Machine-learning estimates for materials that may not exist (not calculations):

ML-r2SCAN meta-GGA run on trigonal Ti3Mn3Al5Ga4Ir5 [#156] finished: constant-volume specific heat capacity at 298 K = 0.269 kJ/(kg K)
ML-r2SCAN meta-GGA run on monoclinic ZrSiSn4WO12 [#12] finished: constant-volume specific heat capacity at 298 K = 0.368 kJ/(kg K)
ML-r²SCAN+U run on Fe3(GdO3)2 [Pnnm] finished: constant-volume specific heat capacity at 298 K = 0.394 kJ/(kg K)
ML-r2SCAN meta-GGA run on monoclinic Ho2SiS5 [#15] finished: constant-volume specific heat capacity at 298 K = 0.343 kJ/(kg K)
ML-r2SCAN meta-GGA run on MnMg7 [Fm-3m] finished: constant-volume specific heat capacity at 298 K = 0.830 kJ/(kg K)
ML-r2SCAN meta-GGA run on K2U2O7 [P-1] finished: constant-volume specific heat capacity at 298 K = 0.341 kJ/(kg K)
ML-r2SCAN meta-GGA run on tetragonal MnSnAs2 [#122] finished: constant-volume specific heat capacity at 298 K = 0.295 kJ/(kg K)
ML-r2SCAN meta-GGA run on orthorhombic Gd2TiO5 finished: constant-volume specific heat capacity at 298 K = 0.349 kJ/(kg K)
ML-r2SCAN meta-GGA run on hexagonal Cs3Mo2O6F3 [#194] finished: constant-volume specific heat capacity at 298 K = 0.379 kJ/(kg K)
ML-r2SCAN meta-GGA run on Hf2ScCoBi3 [P21] finished: constant-volume specific heat capacity at 298 K = 0.157 kJ/(kg K)
ML-r2SCAN meta-GGA run on Na2C2O4 [P21/c] finished: constant-volume specific heat capacity at 298 K = 0.97 kJ/(kg K)
ML-r2SCAN meta-GGA run on rhombohedral La6AlGaO12 [#146] finished: constant-volume specific heat capacity at 298 K = 0.366 kJ/(kg K)
ML-r²SCAN+U run on triclinic Si2(SO4)3 [#2] finished: constant-volume specific heat capacity at 298 K = 0.718 kJ/(kg K)
ML-r2SCAN meta-GGA run on CGe [F-43m] finished: constant-volume specific heat capacity at 298 K = 0.385 kJ/(kg K)
ML-r2SCAN meta-GGA run on rhombohedral Sr3SmRhO6 [#167] finished: constant-volume specific heat capacity at 298 K = 0.373 kJ/(kg K)
ML-r2SCAN meta-GGA run on monoclinic Rb4HfRuI6O22 [#11] finished: constant-volume specific heat capacity at 298 K = 0.387 kJ/(kg K)